Estimated by a model fitted to DFT

formula, method, work of separation [J/m²]
hexagonal Nb2AlC (0001)/orthorhombic PtSi (101), ML-r2SCAN+rVV10, 4.4